A fitted model's guesses (not calculations):

Crystal; Functional; Remark; Formation energy [eV/atom]
amorphous B69H18N9Ta4 at 1.741 g/cm³; ML-r²SCAN+rVV10; a learned potential made the glass; -0.09
a-HfNbON (20.1 at.% Hf, 14 at.% Nb, 47.5 at.% O and 18.5 at.% N); ML-r²SCAN+rVV10; a learned potential made the glass; -2.82
amorphous P13As3Se84; ML-r²SCAN+rVV10; a learned potential made the glass; 0.06
amorphous C96H4 at 3.189 g/cm³; ML-r²SCAN+rVV10; a learned potential made the glass; 0.57
amorphous silicon barium oxide (Si0.87Ba0.13O1.87); ML-r²SCAN+rVV10; a learned potential made the glass; -3.03
a-Se-Sb-Te-Ag (22 at.% Sb, 17 at.% Te and 5 at.% Ag, balance Se); ML-r²SCAN+rVV10; a learned potential made the glass; -0.05
amorphous Ta44Nb39Hf17 oxide; ML-r²SCAN+rVV10; a learned potential made the glass; -3.05
amorphous S41Al30Ti21Zr8 oxide; ML-r²SCAN+rVV10; a learned potential made the glass; -2.70
amorphous tantalum zirconium oxide (Zr/(Ta+Zr) = 0.37); ML-r²SCAN+rVV10; a learned potential made the glass; -3.25
amorphous tellurium silicon lanthanum oxide (Si/(Te+Si+La) = 0.42, La/(Te+Si+La) = 0.1); ML-r²SCAN+rVV10; a learned potential made the glass; -2.12
a-Se-P (45 at.% P, balance Se); ML-r²SCAN+rVV10; a learned potential made the glass; 0.01
amorphous Si77K18W5 oxide; ML-r²SCAN+rVV10; a learned potential made the glass; -2.88